Compound  Space group  Functional  Remark  Highest zone-center phonon [cm⁻¹]
orthorhombic ordered Hg₀.₅Cd₀.₅Se₀.₅S₀.₅  I2₁2₁2₁  ML-r²SCAN+rVV10  without LO-TO splitting  271
KNa2PO4  P21/c  ML-r2SCAN  without LO-TO splitting  1086
cubic Cs₂TeCl₆  Fm-3m  ML-r²SCAN+rVV10  without LO-TO splitting  278
monoclinic LaAlSe₂  Pm  ML-r²SCAN+rVV10  without LO-TO splitting  338
monoclinic Ba₃Nb₂AlH₂NO₈  C2  ML-r²SCAN+rVV10  without LO-TO splitting  2752
Fr2Na5In3S10  Pmm2  ML-r2SCAN  without LO-TO splitting  425
monoclinic Ge₂AsS₂  C2/m  ML-r2SCAN  without LO-TO splitting  359
MgRh2RuO6  R3  ML-r2SCAN  without LO-TO splitting  640